Surrogate-model predictions

| Compound | Functional | Remark | Work of separation [J/m²] |
|---|---|---|---|
| film of Pd20Te7(01-12) (R-3) on CuInSe2(110) (I-42d) | ML-estimated r2SCAN+rVV10 | this method failed a lab check: work of separation | 1 |
| film of HoTe(100) (Fm-3m) on Nb5N6(0001) (P63/mcm) | ML-estimated r2SCAN+rVV10 | - | 1.7 |
| film of NiB(010) (Cmcm) on Na(111) (Im-3m) | ML-estimated r2SCAN+rVV10 | - | 1.4 |
| film of CaO2H2(0001) (P-3m1) on CuBSe2(101) (I-42d) | ML-estimated r2SCAN+rVV10 | - | 0.3 |